CuZn2AlSe4 (I-42m), Hf on Cu's site, in the growth that favours it most
functional: ML-r2SCAN with HSE06 band edges
remark: further charges may be stable
formation energy with the Fermi level at midgap: 2.85 eV

Zn2Ti3O2S6 (P4332)
functional: ML-r2SCAN+rVV10
bulk elastic modulus: 88 GPa

Tl6Se2O (R-3), (0001) surface
functional: ML-r2SCAN+rVV10
ionization potential (IP): 4.40 eV

N solute in Ta at 600 K
functional: ML-r2SCAN
grain-boundary segregation free energy ΔG_seg: -1.30 eV

trigonal SnSe2(0001) on a hexagonal YGa2(10-11) substrate
functional: ML-r2SCAN+rVV10
remark: this method failed a lab check
work of separation (WoS): 1.65 J m⁻²

Li3VO4(1 0 1) slab (P-1)
functional: ML-r2SCAN
ionization potential (IP): 6.45 eV

MgZnSn3 (I4mm)
functional: ML-r2SCAN
bulk elastic modulus: 49.0 GPa

CaInAlS4 (Cmcm), at 300 K
functional: ML-r2SCAN+rVV10
κ_L (isotopically pure): 5.3 W/m-K